crystal  symmetry  functional  predicted VBM–CBM gap [eV]
La₈CP₃S₃  R3̄m, no. 166  ML-r²SCAN  0.00